ML estimates for real and hypothetical materials (not first-principles results)

| formula | theory | remark | Schottky barrier Φn [eV] |
|---|---|---|---|
| monolayer WSe2 on Ru(10-11) | ML-r²SCAN+rVV10 with HSE06 band edges | this method failed a lab check | 0.87 |
| monolayer TiS3 on Zn(10-10) | ML-r²SCAN+rVV10 with HSE06 band edges | this method failed a lab check | 0.21 |
| TiTe2–ML SnS interface | ML-r²SCAN+rVV10 with HSE06 band edges | this method failed a lab check | 1.72 |
| Al (100)–ML WSSe (S side down) interface | ML-r²SCAN+rVV10 with HSE06 band edges | this method failed a lab check | 0.51 |
| MoSi2 (110)–ML MoSSe (Se side down) interface | ML-r²SCAN+rVV10 with HSE06 band edges | this method failed a lab check | 0.65 |
| monolayer PdS2 on Sb(01-12) | ML-r²SCAN+rVV10 with HSE06 band edges | this method failed a lab check | 0.48 |
| RuAl (110)–ML PtSe2 interface | ML-r²SCAN+rVV10 with HSE06 band edges | this method failed a lab check | 1.11 |
| Ta (110)–ML MoS2 interface | ML-r²SCAN+rVV10 with HSE06 band edges | this method failed a lab check | 0.88 |
| monolayer MoSSe (Se side down) on Sb(01-12) | ML-r²SCAN+rVV10 with HSE06 band edges | this method failed a lab check | 0.71 |
| Sb (01-12)–ML SnSe2 interface | ML-r²SCAN+rVV10 with HSE06 band edges | this method failed a lab check | 0.13 |
| W (111)–ML arsenene interface | ML-r²SCAN+rVV10 with HSE06 band edges | this method failed a lab check | 1.19 |
| monolayer GeS on Ni(111) | ML-r²SCAN+rVV10 with HSE06 band edges | this method failed a lab check | 0.93 |